tetragonal Pr2ZrB2 (praseodymium zirconium boride) in P42/mnm / ML-r2SCAN, quasi-harmonic to first order / mean linear thermal expansion coefficient at 300 K from r2SCAN 8.1 ppm/°C
monoclinic LaYO3 (lanthanum yttrium oxide) in C2 / ML-r²SCAN / high-frequency dielectric constant ε∞ 3.89
rhombohedral PrRhCl (praseodymium rhodium chloride) in R-3m, (0001)-oriented surface / ML-r2SCAN+rVV10 / electron work function 4.58 eV
glassy Zr0.66Y0.34O1.83 / ML-r2SCAN+rVV10 (remark: a learned potential made the glass) / energy of formation -3.75 eV atom⁻¹